Estimated by a model fitted to DFT

ML-HSE gives Mn at the Al position complexed with a native O interstitial in alpha-Al2O3 an Eb (positive means attraction) for Mn_Al¹⁺ + O_i¹⁺ -> (Mn_Al–O_i)²⁺ of 0.32 eV. estimated HSE gives Al on Mo's site next to Nb on Mo's site in 2H-MoS2 [P63/mmc] (remark: shallow levels aren't counted) a charge-state transition level (2-/1-) referenced to the VBM of 0.35 eV. estimated HSE gives W at the Hf position complexed with Be in an interstitial position in baddeleyite-type HfO2 (remark: shallow levels aren't counted) a charge-state transition level (1+/2+) referenced to the VBM of 4.2 eV. estimated HSE predicts that Ni at the La position complexed with Si at the La position in A-La2O3 (remark: shallow levels aren't counted) has a charge-state transition level (0/1+) referenced to the VBM of 1.17 eV. ML-HSE gives Ta at the Zr position complexed with W at the Zr position in m-ZrO2 (remark: shallow levels aren't counted) a charge-state transition level (1-/0) under the CBM of 0.44 eV. ML-HSE gives Be at the W position complexed with Nb at the W position in 2H-WSe2 an Eb (positive means attraction) for Be_W¹⁻ + Nb_W¹⁻ -> (Be_W–Nb_W)²⁻ of -0.23 eV. ML-HSE predicts that vacancy-mediated K diffusion on the Ge sublattice in Ge (q = +1) has a migration barrier of 1.98 eV. surrogate r²SCAN predicts that vacancy-mediated Ru diffusion on the Si sublattice in 4H-SiC (q = -2) has a migration barrier of 3.65 eV. ML-estimated HSE predicts that F at the O position complexed with Sb at the Si position in orthorhombic Si2N2O [Cmc2_1] (remark: shallow levels aren't counted) has a charge-state transition level (2-/0) referenced to the VBM of 5.07 eV. ML-HSE predicts that F at the N position complexed with Mn at the B position in c-BN (remark: shallow levels aren't counted) has a charge-state transition level (2-/1-) referenced to the VBM of 5.29 eV. ML-predicted HSE predicts that Al at the Si position complexed with Sn at the Si position in β-Si3N4 has an Eb (positive means attraction) for Al_Si¹⁻ + Sn_Si⁰ -> (Al_Si–Sn_Si)¹⁻ of -0.09 eV. surrogate HSE predicts that I at the Te position complexed with Ta at the Cd position in CdTe (cadmium telluride) has an Eb (positive means attraction) for EF = Ev + Eg/2 of -0.2 eV.